film of ruthenium aluminide (110) on tantalum nitride (11−20) (ε-TaN type)
functional: ML-r2SCAN+rVV10
remark: this method failed a lab check
work of separation W_sep: 2.90 J m-2

film of titanium nitride (001) on Mo-terminated tungsten carbide-type molybdenum monocarbide (0001)
functional: ML-r2SCAN+rVV10
remark: this method failed a lab check
work of separation W_sep: 2.71 J m-2

film of iron(110) on orthorhombic perovskite-type strontium hafnate (001)
functional: ML-r2SCAN+rVV10
remark: this method failed a lab check
work of separation W_sep: 1.78 J m-2

film of CuAu(101) on silica(101) (α-cristobalite type)
functional: ML-r2SCAN+rVV10
remark: this method failed a lab check
work of separation W_sep: 0.32 J m-2

Mg(0001) on B-ended YB2(0001) (aluminium diboride structure)
functional: ML-r2SCAN+rVV10
remark: this method failed a lab check
work of separation W_sep: 3.91 J m-2

film of CuAu(101) on fluorite-type cobalt disilicide (110)
functional: ML-r2SCAN+rVV10
remark: this method failed a lab check
work of separation W_sep: 2.86 J m-2

Cd(0001) on SrHfO3(001) (orthorhombic perovskite structure)
functional: ML-r2SCAN+rVV10
remark: this method failed a lab check
work of separation W_sep: 0.68 J m-2

film of palladium(111) on Mo-terminated rhombohedral MoB2-type molybdenum diboride (0001)
functional: ML-r2SCAN+rVV10
remark: this method failed a lab check
work of separation W_sep: 5.12 J m-2

film of scandium trialuminide (111) on wolframite-type magnesium tungstate (−111)
functional: ML-r2SCAN+rVV10
remark: this method failed a lab check
work of separation W_sep: 1.15 J m-2

film of iridium(001) on tugarinovite-type molybdenum dioxide (010)
functional: ML-r2SCAN+rVV10
remark: this method failed a lab check
work of separation W_sep: 2.32 J m-2

film of rhodium(111) on tungsten carbide-type molybdenum monocarbide (10−11)
functional: ML-r2SCAN+rVV10
remark: this method failed a lab check
work of separation W_sep: 4.62 J m-2

film of gallium(010) on Co2Si-type dinickel silicide (100)
functional: ML-r2SCAN+rVV10
remark: this method failed a lab check
work of separation W_sep: 2.67 J m-2

film of copper(001) on zabuyelite-type lithium carbonate (001)
functional: ML-r2SCAN+rVV10
remark: this method failed a lab check
work of separation W_sep: 0.42 J m-2

NiAl(110) on Y2O3(110) (bixbyite structure)
functional: ML-r2SCAN+rVV10
remark: this method failed a lab check
work of separation W_sep: 1.32 J m-2

film of magnesium(0001) on rhombohedral trifluoride-type aluminum fluoride (10−10)
functional: ML-r2SCAN+rVV10
remark: this method failed a lab check
work of separation W_sep: 0.42 J m-2

film of cobalt(0001) on rock salt-type hafnium carbide (001)
functional: ML-r2SCAN+rVV10
remark: this method failed a lab check
work of separation W_sep: 3.04 J m-2

film of indium(101) on B-terminated aluminium diboride-type titanium diboride (0001)
functional: ML-r2SCAN+rVV10
remark: this method failed a lab check
work of separation W_sep: 2.42 J m-2

film of iridium(001) on Mo-terminated A15-type trimolybdenum silicide (110)
functional: ML-r2SCAN+rVV10
remark: this method failed a lab check
work of separation W_sep: 5.74 J m-2

film of potassium(110) on gallium oxide (010) (β-gallia type)
functional: ML-r2SCAN+rVV10
remark: this method failed a lab check
work of separation W_sep: 1.26 J m-2

film of scandium trialuminide (111) on FeSi-type cobalt monosilicide (001)
functional: ML-r2SCAN+rVV10
remark: this method failed a lab check
work of separation W_sep: 2.91 J m-2

film of Cu3Au(111) on ζ-Fe2N-type dimolybdenum carbide (111)
functional: ML-r2SCAN+rVV10
remark: this method failed a lab check
work of separation W_sep: 2.99 J m-2

film of copper(001) on CuAl2-type dinickel boride (101)
functional: ML-r2SCAN+rVV10
remark: this method failed a lab check
work of separation W_sep: 3.77 J m-2

film of copper(111) on orthorhombic perovskite-type sodium tantalate (010)
functional: ML-r2SCAN+rVV10
remark: this method failed a lab check
work of separation W_sep: 0.61 J m-2

film of rhodium(111) on Fe2P-type palladium silicide (11−21)
functional: ML-r2SCAN+rVV10
remark: this method failed a lab check
work of separation W_sep: 4.00 J m-2

film of iridium(111) on WSi-terminated W5Si3-type pentatungsten trisilicide (110)
functional: ML-r2SCAN+rVV10
remark: this method failed a lab check
work of separation W_sep: 5.49 J m-2

film of ruthenium(0001) on S-terminated 211 MAX-type Ti2SC(0001)
functional: ML-r2SCAN+rVV10
remark: this method failed a lab check
work of separation W_sep: 2.67 J m-2

film of magnesium(0001) on titanium disilicide (111) (C49 type)
functional: ML-r2SCAN+rVV10
remark: this method failed a lab check
work of separation W_sep: 1.56 J m-2

Pd(111) on Ti-ended TiB2(0001) (aluminium diboride structure)
functional: ML-r2SCAN+rVV10
remark: this method failed a lab check
work of separation W_sep: 5.72 J m-2

film of potassium(110) on niobium monoxide-type niobium monoxide (110)
functional: ML-r2SCAN+rVV10
remark: this method failed a lab check
work of separation W_sep: 1.04 J m-2

film of lead(111) on B-terminated CuAl2-type ditungsten boride (001)
functional: ML-r2SCAN+rVV10
remark: this method failed a lab check
work of separation W_sep: 1.47 J m-2

film of strontium(001) on rhombohedral trifluoride-type aluminum fluoride (01−12)
functional: ML-r2SCAN+rVV10
remark: this method failed a lab check
work of separation W_sep: 1.10 J m-2

film of strontium(111) on rock salt-type zirconium nitride (001)
functional: ML-r2SCAN+rVV10
remark: this method failed a lab check
work of separation W_sep: 1.06 J m-2